- single-layer MoSe$_{2}$ on an IrO$_{2}$(110) electrode: ML-r²SCAN+rVV10 work of adhesion W$_{adh}$ for rigid separation 0.51 J/m2